Machine-learning estimates for materials that may not exist.

We ran ML-HSE06 hybrid DFT on the (010) surface of kieserite-type ZnSeO4·H2O (from the bulk band edges) and found that its ionisation energy is 9.50 eV.

We ran ML-r2SCAN meta-GGA on a-SiTaAlON (25.2 at.% Si, 8.8 at.% Ta, 2.6 at.% Al, 38.1 at.% O and 25.4 at.% N) (remark: a learned potential made the glass) and found that its estimated energy gap including band tails is 2.41 eV.

When Rh(001) on scheelite-structured LiYF4(112) is calculated with ML-r²SCAN+rVV10 (remark: this method failed a lab check), the ideal work of separation is 0.63 J m⁻².

When TlCo(BO3)2 [#2] is calculated with ML-HSE06 hybrid DFT, the estimated band gap Eg is 2.71 eV.

When MgUO2Cl4 [#12] is calculated with ML-r2SCAN meta-GGA, the shear modulus is 11.7 GPa.

We ran ML-r2SCAN meta-GGA on the Te impurity in HCP Co at T = 600 K and found that its ΔG_seg at grain boundaries is -0.77 eV.

We ran ML-r²SCAN+rVV10 on a-S-Si-Ga (26 at.% Si and 10 at.% Ga, balance S) (remark: a learned potential made the glass) and found that its energy of formation is -0.60 eV atom⁻¹.

We ran ML-r2SCAN meta-GGA on Zr5Mg2Zn4 [#55] and found that its intraband plasma frequency is 1.95 eV.

When P4_2/nmc ZrO2(100) contacted by Pm-3m Ti3AlN(110) is calculated with ML-r²SCAN+rVV10 with HSE06 band edges (remark: this method failed a lab check), the electron injection barrier is 1.09 eV.

When a-IGTO (Sn:In:Ga = 50:35:15) is calculated with ML-r²SCAN+rVV10 (remark: a learned potential made the glass), the density (d) is 6.55 g/cc.

We ran ML-r2SCAN meta-GGA on Mo3V on top of a-Al2O3 (remark: a learned potential made the glass; this method failed a lab check) and found that its WF_eff is 3.96 eV.

We ran ML-r2SCAN meta-GGA on a neutral Y vacancy in YIn3O6 [P1] (Y-rich) and found that its formation enthalpy is 13.87 eV.